Approximate values: calculated results with some random noise added.

Approximate HSE06 | Li as an interstitial at the interface of Si0.75Ge0.25 on Si(110) (1.19×10¹⁴ per cm²) (remark: the alloy is an ordered stand-in) | transfer energy from bulk Si to bulk Si0.75Ge0.25 | -0.02 eV
Approximate PBE0 | Mg on Si's site next to P on Si's site in β-Si3N4 (P63/m) | charge-state transition level (+/0) referenced to the VBM | -0.4 eV
The approximate r2SCAN+rVV10 with HSE06 band edges prediction for the valence band offset Ev(ZrNCl) − Ev(LaOI) of LaOI on ZrNCl (remark: this method failed a lab check: barrier for holes) is about -1.0 eV.
Method: approximate r2SCAN+rVV10 with HSE06 band edges; property: conduction band offset Ec(HfSe3) − Ec(SnS2); structure: a HfSe3/SnS2 heterobilayer; value: about 0.7 eV.
The approximate HSE06 with spin–orbit coupling number for the conduction band offset Ec(InAs0.375Sb0.625) − Ec(In0.5625Ga0.4375As0.875Sb0.125) of the interface of In0.5625Ga0.4375As0.875Sb0.125 with InAs1−xSbx (x = 0.625) on Al0.6875Ga0.3125Sb(001) (remark: a layer has next to no gap) is about 0.40 eV.
For the valence band offset Ev(CaCN2) − Ev(ZnF2) of a rhombohedral CaCN2(01-12)/tetragonal ZnF2(110) heterostructure, approximate r2SCAN+rVV10 with HSE06 band edges yields 4.56 eV.
With approximate HSE06 with spin–orbit coupling, the valence band offset Ev(Si0.875Ge0.125) − Ev(Si0.90625Sn0.09375) for the interface of Si1−xGex (x = 0.125) with Si1−xSnx (x = 0.09375) on Ge(110) is 0.0 eV.
Our approximate r2SCAN estimate of the E_form(vacancy) for diffusion of the Cu_W-V_W complex in W is about 3.6 eV.
The charge-state transition level (2+/+) referenced to the VBM obtained with approximate r2SCAN for C on Ga's site next to Fe on Ga's site in wurtzite GaN (P63mc) is -0.42 eV.
Approximate r2SCAN predicts the valence band offset Ev(In0.5Ga0.5P) − Ev(GaAs) for the In0.5Ga0.5P/GaAs(001) interface to be -0.37 eV.
Next is vacancy-mediated vanadium diffusion on the Cu sublattice in Cu, where approximate r2SCAN puts the binding energy of the solute-vacancy pair (positive when bound) at about 0.02 eV.
For F on O's site next to a vacancy of O in HfZrO4 (Pc, an ordered alloy), the pair binding energy (> 0 is attractive) for F_O⁺ + V_O⁻ ⇌ (F_O-V_O)⁰ at the approximate r2SCAN level of theory is 0.26 eV.
The approximate r2SCAN+rVV10 number for the unrelaxed work of adhesion of ML h-BN on a Td-WTe2 electrode is about 0.25 J m-2.
The predicted metastable donor ionization energy (+/0) for P on Si's site next to interstitial H in HfSiO4 (I41/amd), using approximate HSE06, is 4.59 eV.
In approximate r2SCAN, the solute energy relative to the main interface site (substituted for In, second atomic layer on the In0.5Al0.5As side) associated with Ge replacing Al or In at the interface of In0.5Al0.5As grown on InP(001) (1.43×10¹⁴/cm²) is about 0.01 eV.
